Compound, Symmetry, Theory, Electrical resistivity at 300 K [uOhm cm]
Al2CrSi2Sn2, P31, ML-DFT-r2SCAN, 58
Ti₃BeTe₄C, "P6̄m2, No. 187", ML-DFT-r2SCAN, 76
LaRhAs, C2/m, ML-DFT-PBEsol, 98
Y₂Zr₃Cr₂O₅, "R3, No. 146", ML-DFT-PBEsol, 99
BaPd₂Sr₂, "P4/mmm, No. 123", ML-DFT-r2SCAN, 28
ZrH₂, "I4/mmm, No. 139", ML-DFT-r2SCAN, 17
Sc₂Sb₂S, "P2₁/m, No. 11", ML-DFT-r2SCAN, 43
Hf₃TiN₅, "Cmc2₁, No. 36", ML-DFT-r2SCAN, 74
DyTc₂NiP₄, "P1, No. 1", ML-DFT-r2SCAN, 110
LaSm₂Mg₄Fe₂, "C2/m, No. 12", ML-DFT-r2SCAN, 86
MoSn₃As₆, "Cmmm, No. 65", ML-PBEsol+SOC, 57
Y₂SnBi, "R3̄m, No. 166", ML-DFT-PBEsol, 25